These notes report only estimates from a machine-learned model of what the named methods would give, not calculations or measurements. Some random noise has been added.

Entry for the Mo(110)/SiO2(100) (rutile structure) junction incorporating 1.3e15 atoms/cm² of F (remark: not checked against measurements): ML-r2SCAN work of separation after relaxation = 0.0 J/m2.
According to ML-HSE06, the association energy (energy released on pairing, with all species neutral) for the Ca_W substitutional defect and interstitial O in adjacent positions in the bulk 2H-WS2 lattice equals 0.4 eV.
The ML-r2SCAN data give the segregation energy for an interface between V3Si and SiGe(001) containing a single C atom replacing Si (remark: an idealized interface) as -1.9 eV.
Turning to the 1NN complex of Bi substituting for O with one Cr atom in an interstitial position in CeO2 (Fm-3m), the ML-HSE06 neutral complex binding energy amounts to 2.26 eV.
For a system consisting of Mn at a site normally held by Ge and the V_Si defect in adjacent positions in the SiGe, ordered as zinc blende (the real alloy is random) lattice, the ML-HSE06 neutral binding energy (referenced to the two isolated neutral defects, positive if pairing is favoured) is 1.68 eV.
We consider an interface between Pd5In3 and Si(111) containing substitutional Al on the Si site (remark: an idealized interface), for which the ML-r2SCAN dopant segregation energy is -1.79 eV.
For substitutional Al on the Ge site at the interface of MoNi4 on Ge(001) (remark: an idealized interface), the ML-r2SCAN segregation energy per dopant atom is about -1.2 eV.
Method: ML-HSE06; property: binding energy (neutral pair relative to its separate neutral parts, positive if bound); structure: Au substituting for Ga adjacent to a single C interstitial in zinc-blende GaSb; value: 0.64 eV.
Using ML-HSE06, we find that the pair binding energy for substitutional Be on the Cu site and Zn at an interstitial site in adjacent positions in the cuprite Cu2O lattice (remark: all defects neutral) is 1.8 eV.
For the pair dissociation energy (energy needed to split the neutral pair into isolated neutral defects) of a single Ni atom replacing Ge directly beside F occupying one Si site in SiGe, ordered as zinc blende (the real alloy is random), ML-HSE06 yields about 2.0 eV.
For C on the Ge sublattice at an interface site in the GdSi2/Ge(111) stack (remark: an idealized interface), the segregation energy (dopant energy at the best interface site minus that inside the semiconductor) at the ML-r2SCAN level of theory is -0.8 eV.
For the work of adhesion (energy per area to part the interface into relaxed surfaces, leaving the impurity where the energy is lower) for an interface holding 6.0 atoms/nm² of Si between Pt(111) and polar orthorhombic hafnia-type ZrO2(210) (remark: not checked against measurements), the ML-r2SCAN value is 1.47 J/m2.
Next is one C atom in an interstitial position and an extra Ag atom between lattice sites side by side in CaF2 (remark: all defects neutral), where ML-HSE06 puts the pair binding energy at 4.5 eV.
Method: ML-HSE06; property: binding energy (drop in energy from two distant neutral defects to one neutral pair); structure: the H interstitial in the first coordination shell of substitutional Be on the Si site in SiGe, ordered as zinc blende (the real alloy is random); value: 1.8 eV.
ML-r2SCAN puts the segregation energy for Be on a host lattice site at the junction of Nb3Pt (relaxed from COD 1538015) and Si(001) (remark: an idealized interface) at -2.2 eV.
The ML-HSE06 result for the neutral-state binding energy of S at a site normally held by Ge and interstitial Nb on neighbouring sites in Ge is 1.6 eV.
With the ML-r2SCAN functional, the segregation energy (final minus initial energy as the dopant leaves the semiconductor interior for the best interface site) for P on a host lattice site at the buried interface of NiSi2-covered Si(110) (remark: an idealized interface) works out to -0.9 eV.
